{"formula": "triclinic Pr2Cu2Ge3TeO14", "sg": "#2", "xc": "ML-DFT (r2SCAN)", "shear modulus G [GPa]": 55}
{"formula": "Ga2Se5", "sg": "P21/c", "xc": "ML-vdW-DF3-opt2", "ΔH_f [eV/atom]": -0.37}
{"formula": "ZnAl2VO6", "sg": "Cmce", "case": "(100) surface, from the bulk band edges", "xc": "ML-hybrid DFT (HSE06)", "ionization potential (IP) [eV]": 7.07}
{"formula": "cubic Rb2TcI6 (rubidium technetium iodide)", "sg": "#225", "case": "(111) surface plane", "xc": "ML-r2SCAN+rVV10", "ionization potential (IP) [eV]": 5.80}
{"formula": "amorphous As23Te77", "xc": "ML-r2SCAN+D3", "remark": "a learned potential made the glass", "formation energy per atom [eV/atom]": 0.12}
{"formula": "Y3Mo/amorphous Al2O3 interface, interfacial oxygen 4.5 nm⁻²", "xc": "ML-DFT (r2SCAN)", "remark": "a learned potential made the glass", "work of separation W_sep without relaxation [J/m2]": 3.23}
{"formula": "monoclinic ZnTiNb2O8 (zinc titanium niobium oxide)", "sg": "#8", "case": "(51-1) surface plane", "xc": "ML-DFT (r2SCAN)", "γ_surf [J/m2]": 0.92}
{"formula": "RhPb2 contact to GaP(110)", "xc": "ML-DFT (r2SCAN)", "interfacial energy [J/m2]": 0.67}
{"formula": "tetragonal ordered AgAl0.8Ga0.2", "sg": "#123", "xc": "ML-DFT (r2SCAN)", "bulk modulus K [GPa]": 101}
{"formula": "tetragonal MgAl2GeN4", "sg": "#121", "xc": "ML-DFT (r2SCAN)", "isotopically pure average lattice thermal conductivity at 300 K (r2SCAN, BTE) [W/(m·K)]": 105}
{"formula": "ZrAl3 on CdTe(110)", "xc": "ML-DFT (r2SCAN)", "interfacial energy [J/m2]": 1.00}
{"formula": "orthorhombic Fr2TbZnH7 (francium terbium zinc hydride)", "sg": "#62", "case": "Zn self-interstitial", "xc": "ML-r2SCAN with HSE06 band edges", "remark": "further charges may be stable; 4f levels left out", "(1+/0) charge transition level above the VBM [eV]": 2.19}